Estimated by a model fitted to DFT

formula & symmetry & case & functional & result \\
\hline
rhombohedral LaAlO3 & - & complex of the Zn_La substitutional defect and substitutional Ge on the Al site at nearest-neighbour separation & estimated HSE06 & binding energy (positive if they attract) (Ge_Al(+1) + Zn_La(-1) → Ge_Al–Zn_La(0)) 0.31 eV \\
cubic ZnS & - & F on S's site next to interstitial Zn & ML-HSE06 & binding energy in the neutral charge state 1.66 eV \\
Ge & Fd-3m & vacancy-assisted K on Ge sites (with V_Ge) in the -2 charge state, diamond-cubic & surrogate r2SCAN & rate-limiting migration barrier 1.98 eV \\
cubic Y2O3 & - & Ga on Y's site next to In on Y's site & surrogate HSE06 & binding energy (attraction positive) for Ga_Y(-2) + In_Y(0) → Ga_Y–In_Y(-2) 0.21 eV \\
2H-AlN & - & Be on Al's site next to interstitial Ni & estimated HSE06 & binding energy for Be_Al(-1) + Ni_i(+2) → Be_Al–Ni_i(+1) 2.18 eV \\
monoclinic ZrO2 & - & Sn on the Zr sublattice next to the Re_Zr substitutional defect & surrogate HSE06 & fixed-charge binding energy (q = +1) 0.13 eV \\
4H-SiC & - & Mg at a site normally held by Si adjacent to N at a site normally held by Si & ML-predicted HSE06 & complex binding energy for total charge -2 0.66 eV \\
CuAu-I ordered InGaAs2 & P-4m2 & nearest-neighbor pair of lutetium on the gallium site and iodine substituting for arsenic, an ordered alloy & estimated HSE06 & pair binding energy at total charge +2 0.1 eV \\